Surrogate-model predictions for materials that may not exist:

When β-Al0.75In0.5Ga0.75O3/β-Al1.5In0.5O3 on β-Sc2O3(001) is calculated with an ML model of a dielectric-dependent hybrid with spin–orbit coupling (remark: this method failed a lab check), the hole barrier from the first layer into the second is 0.37 eV.
We ran ML-DFT (r2SCAN) on VMnIr2 [P4/mmm] and found that its shear modulus is 130 GPa.
We ran ML-r2SCAN+rVV10 with HSE06 band edges on a vacancy on the Cl sublattice in AgHgTeAsCl5 [#14] (at the allowed chemical potentials that minimize its formation energy) (remark: further charges may be stable) and found that its formation energy with Fermi level in mid gap is 0.74 eV.
When RhIrSb2Se2 [#4] is calculated with ML-DFT (r2SCAN), the electronic permittivity is 18.0.
When Sb (0001)/1L-GeS is calculated with ML-r2SCAN+rVV10 with HSE06 band edges (remark: this method failed a lab check), the electron barrier is 1.16 eV.
We ran ML-r2SCAN+rVV10 on P-3m1 MgCl2 (0001) with an I4/mmm Pt2Si (101) overlayer (remark: this method failed a lab check) and found that its work of separation is 0.29 J/m².
We ran ML-r2SCAN+U on the (011) surface of Ba2Fe2O5 [Cmcm] and found that its ionization potential is 3.97 eV.
We ran ML-DFT (r2SCAN) on lead holmium scandium oxide (Pb4Ho3ScO14) [#58] and found that its static dielectric constant is 23.4.
When Cu (110)/1L-antimonene is calculated with ML-r2SCAN+rVV10 with HSE06 band edges (remark: this method failed a lab check), the electron barrier is 0.67 eV.
When MnPbSb2O8 [#65] is calculated with ML-r2SCAN+U (remark: without LO-TO splitting), the highest zone-center phonon is 715 cm-1.
When P212121 As2O5(100) on R-3m BaTiF6(10-10) is calculated with ML-r2SCAN+rVV10 with HSE06 band edges, the valence offset (film less substrate) is 1.51 eV.
We ran ML-r2SCAN+rVV10 on amorphous Sn46In29Si25 oxide (remark: a learned potential made the glass) and found that its Young's modulus is 103 GPa.
When calcium copper silicide (Ca3Cu4Si4) [#71] is calculated with ML-DFT (r2SCAN), the plasma frequency is 4.37 eV.
We ran ML-r2SCAN+rVV10 on melt-quenched amorphous Al2O3-MgO (molar ratio 58.7:41.3) (remark: a learned potential made the glass) and found that its Young's modulus is 143 GPa.
When zirconium aluminum telluride (Zr5Al3Te) [#193] is calculated with ML-DFT (r2SCAN), the plasma frequency is 2.45 eV.
When ordered Mg0.6Hg0.4Bi7 [#123] is calculated with ML-DFT (r2SCAN), the estimated band gap is 0.00 eV.
We ran ML-DFT (r2SCAN) on barium platinum indium oxide (Ba2PtInO6) [#14] (remark: without LO-TO splitting) and found that its highest zone-center phonon is 717 cm-1.
When I41/amd Mo2N(001) on Fm-3m NiO(100) is calculated with ML-r2SCAN+rVV10 (remark: this method failed a lab check), the work of separation is 3.31 J/m².
When the HgxMg1−xSe (x = 0.6875)/InP1−xSbx (x = 0.1875) interface on InP(001) is calculated with ML-HSE06 with spin–orbit coupling (remark: this method failed a lab check), the hole barrier from the first layer into the second is -0.46 eV.
We ran ML-DFT (r2SCAN) on InGaAs2 (110) covered by ZrNi and found that its interface energy is -0.14 J/m².
We ran ML-DFT (r2SCAN) on an amorphous SiO2/HfO2 stack with an oxide layer whose cations are 50% cesium and 50% yttrium (remark: a learned potential made the glass; this method failed a lab check; the HfO2 is largely crystalline) and found that its threshold shift is -1.211 V.
We ran ML-r2SCAN+U on the (110) surface of SBeCrF7 [P21/c] and found that its ionization potential is 8.32 eV.
When Ra2OS [#36] is calculated with ML-hybrid DFT (HSE06), the estimated band gap is 2.93 eV.
When CdTi/Al2O3, interfacial oxygen 2 nm⁻² is calculated with ML-DFT (r2SCAN) (remark: a learned potential made the glass; this method failed a lab check), the effective work function is 3.82 eV.
When substitutional Zr on the Si site in Y2Si2Se3O16 [#40] (at the allowed chemical potentials that minimize its formation energy) is calculated with ML-r2SCAN with HSE06 band edges (remark: further charges may be stable), the formation energy with Fermi level in mid gap is 1.78 eV.
We ran ML-r2SCAN+rVV10 with HSE06 band edges on a Pm-3m TmIn3 (111) contact to I4mm BaSrTi2O6 (100) [perovskite (110)] (remark: this method failed a lab check; 4f levels left out) and found that its electron barrier is 0.07 eV.
When Hg0.5Mg0.5S/Si0.59375Ge0.40625 on ZnSe(001) is calculated with ML-HSE06 with spin–orbit coupling (remark: this method failed a lab check), the hole barrier from the first layer into the second is -1.43 eV.
When BaZnSiS4 [#43] is calculated with ML-r2SCAN+rVV10, the formation energy is -1.41 eV/atom.
We ran ML-DFT (r2SCAN) on CoNiGaSnGe [P3m1] and found that its bulk modulus is 125 GPa.
We ran ML-DFT (r2SCAN) on Si (110) covered by ScCu and found that its interface energy is -0.55 J/m².
When melt-quenched amorphous Si0.65N0.06H0.29 (2.093 g/cm3) is calculated with ML-r2SCAN+rVV10 (remark: a learned potential made the glass), the Young's modulus is 80 GPa.
We ran ML-HSE06 with spin–orbit coupling on In0.9375Ga0.0625As/Al0.125Ga0.875As0.25Sb0.75 on GaAs0.3125Sb0.6875(001) (remark: this method failed a lab check) and found that its hole barrier from the first layer into the second is -0.41 eV.